Estimates, from a fitted model

Columns: ML-estimated Young's modulus [GPa]; ML-estimated thermal conductivity [W/(cm K)]; ML-estimated formation enthalpy per atom [eV/atom]; ML-estimated Debye temperature [K]
Nb₂NdSi₂ (I4/mmm, No. 139): 200 0.196 -0.70 390
YHo₂NbO₇: 200 0.0095 -3.67 463
Cr₂AlCu: 170 0.110 -0.10 438
P42/mnm SiS1.8Se0.2: 24 0.0441 -0.82 230
Ni6Pb5: 90 0.155 -0.02 207
Er₅Cd₅Al₁₂Fe₄Si₆: 150 0.074 -0.39 368
Zn12Fe7: 130 0.175 -0.07 344
CGe₂Hf₂Ni₄Sn: 170 0.221 -0.53 309
Hf₀.₁Ti₀.₉: 120 0.163 -0.04 342
Cd4P2La: 76 0.0125 -0.52 235
Ba₀.₄₂Ni₄Sb₉.₂Sn₂.₈: 110 0.136 -0.26 254
NaSr₃SbO₆: 130 0.0175 -2.65 413
DySiAu: 140 0.069 -0.84 296
Ni₃Mg₄: 100 0.415 -0.15 405
La₀.₇₄Mn₀.₂₆: 38 0.0334 -0.05 151
ScMgAgSe₃: 65 0.0102 -1.30 233
SrNd₂Fe₂O₇: 190 0.0371 -2.89 450
Nb₀.₂Co₂.₈: 220 0.335 -0.04 437
Y₂Hf₂Sn₃S₁₀: 66 0.0093 -1.47 257
Ti₀.₁₆Ta₀.₈₄C: 529 0.398 -0.79 630
Zr₂Sc₄Cd₂Hg₃S₁₅: 66 0.0116 -1.40 244
Fe₀.₉₄Co₀.₀₆Ge₂: 180 0.0391 -0.08 418
Nb0.54Si0.2775Cr0.0925Al0.09: 280 0.091 -0.54 463
K3ReS5: 21 0.0127 -0.98 179
Zr2Al2O7: 300 0.0352 -3.62 719
La₀.₁₃Ho₂.₈₇NbO₇: 200 0.0093 -3.65 435
Mn₃B: 290 0.101 -0.26 571
RhTiV: 210 0.184 -0.51 411
Immm Pr2VC4: 170 0.059 -0.37 412
Fe₂MnSi₀.₇₄Al₀.₂₆: 310 0.112 -0.26 553
HfZrGeN3: 280 0.091 -1.38 480
Fe₀.₉₅Rh₀.₀₅Si₂.₃₃: 290 0.095 -0.32 710